A fitted model's guesses for real and hypothetical materials

ML-r2SCAN+rVV10 with HSE06 band edges run on monolayer MoSSe (S side down)/nickel(111) interface (remark: this method failed a lab check) finished: electron Schottky barrier = 0.66 eV
ML-r2SCAN+rVV10 with HSE06 band edges run on monolayer MoSSe (Se side down)/PdBi₂ interface (remark: this method failed a lab check) finished: electron Schottky barrier = 0.51 eV
ML-r2SCAN+rVV10 with HSE06 band edges run on monolayer molybdenum disulfide/magnesium(0001) interface (remark: this method failed a lab check) finished: electron Schottky barrier = 0.39 eV
ML-r2SCAN+rVV10 with HSE06 band edges run on monolayer indium monoselenide/copper(110) interface (remark: this method failed a lab check) finished: electron Schottky barrier = 0.18 eV
ML-r2SCAN+rVV10 with HSE06 band edges run on monolayer GeS on Zr(0001) (remark: this method failed a lab check) finished: electron Schottky barrier = 1.31 eV
ML-r2SCAN+rVV10 with HSE06 band edges run on monolayer GaS on NiSi2(110) (remark: this method failed a lab check) finished: electron Schottky barrier = 1.08 eV
ML-r2SCAN+rVV10 with HSE06 band edges run on monolayer tin disulfide/tungsten(100) interface (remark: this method failed a lab check) finished: electron Schottky barrier = 0.70 eV
ML-r2SCAN+rVV10 with HSE06 band edges run on monolayer hafnium diselenide/Ti₃C₂Cl₂ interface (remark: this method failed a lab check) finished: electron Schottky barrier = 0.23 eV
ML-r2SCAN+rVV10 with HSE06 band edges run on monolayer tungsten disulfide/iridium(100) interface (remark: this method failed a lab check) finished: electron Schottky barrier = 0.94 eV
ML-r2SCAN+rVV10 with HSE06 band edges run on monolayer platinum ditelluride/arsenic(0001) interface (remark: this method failed a lab check) finished: electron Schottky barrier = 0.44 eV
ML-r2SCAN+rVV10 with HSE06 band edges run on monolayer bismuth oxyiodide/cadmium(101̄0) interface (remark: this method failed a lab check) finished: electron Schottky barrier = -0.42 eV
ML-r2SCAN+rVV10 with HSE06 band edges run on monolayer bismuth oxybromide/niobium carbide (100) interface (remark: this method failed a lab check) finished: electron Schottky barrier = -0.55 eV
ML-r2SCAN+rVV10 with HSE06 band edges run on monolayer titanium trisulfide/nickel disilicide (110) interface (remark: this method failed a lab check) finished: electron Schottky barrier = 0.23 eV
ML-r2SCAN+rVV10 with HSE06 band edges run on monolayer MoSi₂N₄/iridium ditelluride interface (remark: this method failed a lab check) finished: electron Schottky barrier = 1.37 eV
ML-r2SCAN+rVV10 with HSE06 band edges run on monolayer WSSe (S side down)/silver(100) interface (remark: this method failed a lab check) finished: electron Schottky barrier = 0.39 eV
ML-r2SCAN+rVV10 with HSE06 band edges run on monolayer palladium diselenide/Cu₃Au(111) interface (remark: this method failed a lab check) finished: electron Schottky barrier = 0.86 eV
ML-r2SCAN+rVV10 with HSE06 band edges run on monolayer tin disulfide/Td-MoTe₂ interface (remark: this method failed a lab check) finished: electron Schottky barrier = 0.27 eV
ML-r2SCAN+rVV10 with HSE06 band edges run on monolayer titanium trisulfide/nickel monoaluminide (110) interface (remark: this method failed a lab check) finished: electron Schottky barrier = 0.12 eV
ML-r2SCAN+rVV10 with HSE06 band edges run on monolayer SnSe on PdTe2 (remark: this method failed a lab check) finished: electron Schottky barrier = 1.09 eV
ML-r2SCAN+rVV10 with HSE06 band edges run on monolayer palladium diselenide/molybdenum(110) interface (remark: this method failed a lab check) finished: electron Schottky barrier = 1.12 eV
ML-r2SCAN+rVV10 with HSE06 band edges run on monolayer zirconium nitride chloride/arsenic(0001) interface (remark: this method failed a lab check) finished: electron Schottky barrier = 0.25 eV
ML-r2SCAN+rVV10 with HSE06 band edges run on monolayer molybdenum disulfide/niobium diselenide interface (remark: this method failed a lab check) finished: electron Schottky barrier = 1.42 eV
ML-r2SCAN+rVV10 with HSE06 band edges run on monolayer hafnium diselenide/hafnium ditelluride interface (remark: this method failed a lab check) finished: electron Schottky barrier = 0.26 eV
ML-r2SCAN+rVV10 with HSE06 band edges run on monolayer tin monosulfide/hafnium(0001) interface (remark: this method failed a lab check) finished: electron Schottky barrier = 1.08 eV